ML estimates for real and hypothetical materials.

1. triclinic AuCdCuSiSe₄ [P-1, no. 2]: ML-HSE06 electronic permittivity 6.9
2. monoclinic NiEu₃O₆ [P2/m, no. 10]: ML-r²SCAN electronic permittivity 7.3
3. rhombohedral Al₂Tl₂SrO₇ [R32, no. 155]: ML-r²SCAN electronic permittivity 3.7
4. orthorhombic ordered Mg₀.₂Zn₀.₈Te [Cmc2₁, no. 36]: ML-r²SCAN electronic permittivity by r2SCAN 7.1
5. triclinic TiCaSrSO₃ [P1, no. 1]: ML-r2SCAN0 electronic permittivity 4.4
6. orthorhombic Zr₂AgGdO₆ [Pmn2₁, no. 31]: ML-HSE06, on the structure from r2SCAN electronic permittivity in HSE06 4.6
7. hexagonal potassium pyrovanadate [P6₃/mmc, no. 194]: ML-HSE06 electronic permittivity 2.6
8. K3Mg(CO3)(PO4) [P21/m]: ML-HSE06 electronic permittivity 2.3
9. Y3InO6 [Ia-3]: ML-r²SCAN electronic permittivity by r2SCAN 3.9
10. Cs2Cu2Si8O19 [P21/m]: ML-r²SCAN electronic permittivity 2.5
11. monoclinic Si₈Ge₇CO₃₂ [P2, no. 3]: ML-r²SCAN electronic permittivity 2.7
12. orthorhombic CuBa₂AsS₄ [Pmn2₁, no. 31]: ML-r²SCAN electronic permittivity 6.1